Machine-learning estimates, not calculations

When a W atom occupying an Al lattice site complexed with a missing O atom (W_Al–v_O) in sapphire (aluminum oxide) is calculated with surrogate HSE (remark: shallow levels aren't counted), the (+2/+3) CTL below the CBM is 5.54 eV.